Surrogate-model predictions

| Crystal | Method | Remark | Ideal work of separation (W_sep) [J/m^2] |
|---|---|---|---|
| I4/mmm In(001) on Fm-3m SnTe(111) | surrogate r²SCAN+rVV10 | this method failed a lab check: work of separation | 0.59 |